# Learned estimates of DFT results for known or invented materials (not calculations)

Calculations on ZnIn2Sb2Se4S3 (P1) (300 K) with ML-r2SCAN yield a lattice thermal conductivity of 1.32 W/(m K).

Calculations on the Mn-Ni-Al compound MnNiAl2 (P-3m1) with ML-r2SCAN yield a resistivity times mean free path along best axis of 12.2 ×10⁻¹⁶ Ω m².

With ML-r2SCAN, we obtain for LuCo12B6 (lutetium cobalt boride) (Cm) a resistivity times mean free path along worst axis of 23.2 ×10⁻¹⁶ Ω m².

Calculations on CsNa3Pa4O12 (cesium sodium protactinium oxide) (Im-3) with ML-r²SCAN and HSE06 yield a strongest infrared line of 382 cm-1.

With ML-r2SCAN, we obtain for the Sr-Pt-Hg compound Sr3Pt2Hg (Cm) a longitudinal sound speed of 2.91 km/s.

With ML-r²SCAN and HSE06, we obtain for Y3AlVS7 (P63) a highest polar longitudinal frequency of 492 cm-1.

Calculations on Mg2TiWN4 (magnesium titanium tungsten nitride) (I-4m2) with ML-r2SCAN yield an interband ε2 (3 eV) of 5.56.

Calculations on CaWO4(101) on top of hexagonal CdSe(10-10) with ML-r²SCAN+rVV10 yield an interface dipole of -1.27 eV.

Calculations on the Sr-Ni-In compound Sr3NiIn11 (P4/mmm) with ML-r2SCAN yield an elastic constant (C44) of 23.8 GPa.

Calculations on the Cu-La-Ga compound CuLaGa5 (P4/mmm) with ML-r2SCAN yield a permittivity at 633 nm (ε1) of -17.4.

With ML-r²SCAN and HSE06, we obtain for Pb2MoO5 (lead molybdenum oxide) (C2/m) a strongest infrared line of 815 cm-1.

With ML-r²SCAN shifted to the HSE06 gap, we obtain for Sr3Ca2Te5F30 (Pmn21) a refractive index at 589 nm (along c) of 1.58.